These calculated values have been blurred a little, so none is exact

According to approximate HSE06, Lu on Hf's site next to Zr on Hf's site in monoclinic HfO2 in P21/c has an Eb (Lu_Hf^{-1} + Zr_Hf^{0} → (Lu_Hf–Zr_Hf)^{-1}, positive if bound) of -0.31 eV.
According to approximate HSE06, the F_O-N_O associate in theta-aluminium oxide has an Eb (F_O^{+1} + N_O^{+1} → (F_O–N_O)^{+2}, positive if bound) of -0.9 eV.